Estimates for ideal, clean interfaces

formula, theory, ideal work of separation [J m-2]
Ni3Si(111) on a Co2Si(101) substrate, ML-predicted r2SCAN+rVV10, 4.46
BaCu2O2(001) on a ZnAs2(100) substrate, ML-predicted r2SCAN+rVV10, 0.92
Cr5B3(001) on a Fe4N(100) substrate, ML-predicted r2SCAN+rVV10, 6.76
Ta4AlC3(0001) on an AcH2(110) substrate, ML-predicted r2SCAN+rVV10, 1.45